Machine-learning estimates, not calculations

- Ba (110) coating on NaCl (110) (rock salt structure): surrogate r2SCAN+rVV10 (remark: this method failed a lab check: a work of adhesion's change between two substrates) work of separation W<sub>sep</sub> 0.48 J/m2
- trigonal Ti<sub>6</sub>O (0001)/cubic NbO (100) junction: surrogate r2SCAN+rVV10 work of separation W<sub>sep</sub> 4.24 J/m2